# ML estimates for real and hypothetical materials

When Zr2NiMo3S5 (P-1, No. 2) is calculated with ML-r2SCAN, the modulus of elasticity in shear is 59 GPa.

We ran ML-r2SCAN on Ca3HfO4Cl2 (P21/c) and found that its modulus of elasticity in shear is 31.4 GPa.

We ran ML-r2SCAN on YMg5SiH (P4/nmm, No. 129) and found that its modulus of elasticity in shear is 33.9 GPa.

We ran ML-r²SCAN+rVV10 on Ba12GeAs2Pd6Pt (P-1) and found that its modulus of elasticity in shear is 12.5 GPa.

We ran ML-r2SCAN on NaZn2(SeO4)2(OH)2 (P3) and found that its modulus of elasticity in shear is 24.0 GPa.

When BaYCuSi3Ir2 (Pmm2, No. 25) is calculated with ML-r2SCAN, the modulus of elasticity in shear is 51 GPa.

We ran ML-r2SCAN on Au4ZnSn (P2/m) and found that its modulus of elasticity in shear is 16.5 GPa.

We ran ML-r2SCAN on V4Pt7Ge6 (Im-3m) and found that its modulus of elasticity in shear is 63 GPa.